Surrogate-model predictions

formula, method, work of separation [J/m²]
P4/mbm V3B2(201) on P63/mmc Zr3Al3C5(0001), estimated r2SCAN+rVV10, 3
Ni₃N(0001)/Ta₅B₆(010) stack, estimated r2SCAN+rVV10, 6.2
Pm-3m ScPd3(110) on C2/m TaAs2(20-1), estimated r2SCAN+rVV10, 2.6
PdGa(100)/PdTe₂(0001) stack, estimated r2SCAN+rVV10, 1.2